Machine-learning estimates, not calculations

- monoclinic zirconium oxide, Be interstitial neighboring a C interstitial: ML-predicted hybrid DFT (HSE06) (remark: shallow levels aren't counted) E(0/2-) - E_VBM 4.82 eV
- alpha-aluminium oxide in R3̄c, rhombohedral, Sn at the Al position neighboring Ti at the Al position: ML-hybrid DFT (HSE06) (remark: shallow levels aren't counted) E(0/1-) - E_VBM 5.76 eV